Neural-network predictions for possibly hypothetical materials (not calculations):

- TcClF₃ (space group P4₂/mnm): ML-r2SCAN+rVV10 estimated band gap Eg 1.68 eV
- ZrSrSi₂O₇ (space group P4₂): ML-r2SCAN clamped-ion dielectric permittivity ε(∞) 3.11
- ZnSb₂ (space group I4₁22): ML-HSE06 estimated band gap Eg 0.36 eV
- NiHfC (space group P-62m): ML-HSE06 estimated band gap Eg 0.00 eV
- amorphous SiO₂/HfO₂ stack with an oxide layer whose cations are 75% dysprosium and 25% lutetium: ML-r2SCAN (remark: a learned potential made the glass; this method failed a lab check; the HfO2 is largely crystalline) threshold voltage shift -0.346 V
- F-43m ScNiSb(100)/Pm-3m RbCaF₃(100) heterojunction: ML-r2SCAN+rVV10 with HSE06 band edges valence band offset Ev(ScNiSb) − Ev(RbCaF₃) 6.67 eV
- Os on amorphous ZrO2 with 4.5 O/nm² between them: ML-r2SCAN (remark: a learned potential made the glass; this method failed a lab check) gate electrode EWF 4.93 eV
- glassy Si₀.₄La₀.₃₃Ta₀.₂Al₀.₀₇O₁.₉: ML-r2SCAN (remark: a learned potential made the glass) formation energy per atom -3.24 eV atom⁻¹
- amorphous Sb24As12Se64: ML-r2SCAN+D3 (remark: a learned potential made the glass) formation energy per atom -0.10 eV atom⁻¹
- TcLaCsH₉ (space group Pnma): ML-r2SCAN estimated band gap Eg 1.46 eV
- amorphous SiO₂/HfO₂ stack with an oxide layer whose cations are 75% lead and 25% vanadium: ML-r2SCAN (remark: a learned potential made the glass; this method failed a lab check; the HfO2 is largely crystalline) threshold voltage shift -0.756 V
- BiScTe₄ (space group P2/c): ML-r2SCANh (remark: without LO-TO splitting) top zone-centre optical mode 221 cm-1